Output of a DFT surrogate (not first-principles results)

With ML-r²SCAN, we obtain for Sc₄N₃ in I4/mmm an imaginary part of the dielectric constant due to interband transitions at 1.25 eV of 11.7.
Calculations on PaPd4Zn3 in P63/m with ML-r²SCAN yield an imaginary part of the dielectric constant due to interband transitions at 1.25 eV of 29.9.
Calculations on Zr₂AsTe in P6₃/mmc with ML-r²SCAN yield an imaginary part of the dielectric constant due to interband transitions at 1.25 eV of 22.0.
Calculations on In₄Au₂Pt in Cmmm with ML-r²SCAN yield an imaginary part of the dielectric constant due to interband transitions at 1.25 eV of 25.6.
Calculations on Mn₂Pd₅Zr in Pbam with ML-r²SCAN yield an imaginary part of the dielectric constant due to interband transitions at 1.25 eV of 33.0.
With ML-r²SCAN, we obtain for Mg₂AgHf₄ in R-3m an imaginary part of the dielectric constant due to interband transitions at 1.25 eV of 32.2.
With ML-r²SCAN, we obtain for Cu₅Nb₃ in Pbam an imaginary part of the dielectric constant due to interband transitions at 1.25 eV of 37.0.
Calculations on Al₄Au₃PdNi₂ in P-4m2 with ML-r²SCAN yield an imaginary part of the dielectric constant due to interband transitions at 1.25 eV of 11.6.
With ML-r²SCAN, we obtain for Ga₆In₆La₄SrBa in Pm an imaginary part of the dielectric constant due to interband transitions at 1.25 eV of 40.2.
Calculations on AlGaPt₂Ba in Imm2 with ML-r²SCAN yield an imaginary part of the dielectric constant due to interband transitions at 1.25 eV of 27.6.
Calculations on Sn₈IrLa₄ in P-3m1 with ML-r²SCAN yield an imaginary part of the dielectric constant due to interband transitions at 1.25 eV of 27.2.
Calculations on Au₄TiB₅ in P4/mmm with ML-r²SCAN yield an imaginary part of the dielectric constant due to interband transitions at 1.25 eV of 28.6.